film of Fm-3m Th(110) on P63/mmc Sc2O2S(0001)
functional: ML-r²SCAN+rVV10
remark: this method failed a lab check
W_sep: 1.2 J/m2

Fm-3m Ir(111) on I4/mcm Zr2Ni(110)
functional: ML-r²SCAN+rVV10
remark: this method failed a lab check
W_sep: 5.7 J/m2

film of Pm-3m AuZn(100) on Pm-3m Ti3InN(111)
functional: ML-r²SCAN+rVV10
remark: this method failed a lab check
W_sep: 3.4 J/m2

film of Pmmn Ag3Sn(100) on C2/c SrGa4O7(110), fit 2
functional: ML-r²SCAN+rVV10
remark: this method failed a lab check
W_sep: 1.1 J/m2

R-3m MgCN2(01-12) on R-3c ScBO3(10-14)
functional: ML-r²SCAN+rVV10
remark: this method failed a lab check
W_sep: 0.9 J/m2

film of R-3m CaCN2(11-20) on Pnma NdRhO3(100)
functional: ML-r²SCAN+rVV10
remark: this method failed a lab check
W_sep: 1.5 J/m2

film of Fm-3m TiN(100) on P63/mmc Ho(0001)
functional: ML-r²SCAN+rVV10
remark: this method failed a lab check
W_sep: 2.5 J/m2

film of I-42d CdSiAs2(110) on I4/mmm SnF4(001)
functional: ML-r²SCAN+rVV10
remark: this method failed a lab check
W_sep: 0.5 J/m2

R-3m NaYS2(0001) on Fm-3m PbS(100)
functional: ML-r²SCAN+rVV10
remark: this method failed a lab check
W_sep: 0.5 J/m2

film of P63/mmc Re(10-11) on R-3m CuCrO2(01-12)
functional: ML-r²SCAN+rVV10
remark: this method failed a lab check
W_sep: 2.4 J/m2

Fm-3m Ag(111) on R-3m NaErS2(0001)
functional: ML-r²SCAN+rVV10
remark: this method failed a lab check
W_sep: 0.4 J/m2

film of Pbam PbZrO3(100) on Amm2 BaTiO3(100)
functional: ML-r²SCAN+rVV10
remark: this method failed a lab check
W_sep: 1.0 J/m2

F-43m InAs(110) on R-3m Sr3P2O8(01-12)
functional: ML-r²SCAN+rVV10
remark: this method failed a lab check
W_sep: 0.6 J/m2

film of R-3c Al2O3(01-12) on I4/mmm TiAl3(001), fit 2
functional: ML-r²SCAN+rVV10
remark: this method failed a lab check
W_sep: 1.9 J/m2

film of P42/mnm TiO2(110) on Fd-3m MgSc2S4(110)
functional: ML-r²SCAN+rVV10
remark: this method failed a lab check
W_sep: 0.8 J/m2

film of Pm-3m AuZn(100) on P63/mmc BN(0001)
functional: ML-r²SCAN+rVV10
remark: this method failed a lab check
W_sep: 0.5 J/m2

film of I4/mmm CaO2(001) on Pn-3m SiC2N4(111)
functional: ML-r²SCAN+rVV10
remark: this method failed a lab check
W_sep: 0.9 J/m2

film of P63/mmc AgCoO2(10-10) on F-43m InP(110)
functional: ML-r²SCAN+rVV10
remark: this method failed a lab check
W_sep: 0.9 J/m2

Fm-3m Li2S(111) on P21/c CaTiSiO5(100)
functional: ML-r²SCAN+rVV10
remark: this method failed a lab check
W_sep: 0.6 J/m2

film of P63/mmc WS2(0001) on R-3m KNdS2(10-14)
functional: ML-r²SCAN+rVV10
remark: this method failed a lab check
W_sep: 0.3 J/m2

film of Pm-3m PdCu3(111) on Amm2 BaTiO3(100)
functional: ML-r²SCAN+rVV10
remark: this method failed a lab check
W_sep: 1.3 J/m2

film of P4/mmm MnPt(110) on F-43m CdTe(110)
functional: ML-r²SCAN+rVV10
remark: this method failed a lab check
W_sep: 1.5 J/m2

film of F-43m ZnTe(110) on F-43m ZnS(111)B, fit 3
functional: ML-r²SCAN+rVV10
remark: this method failed a lab check
W_sep: 0.5 J/m2

film of F-43m ScAuSn(110) on Fm-3m BaSe(100)
functional: ML-r²SCAN+rVV10
remark: this method failed a lab check
W_sep: 0.9 J/m2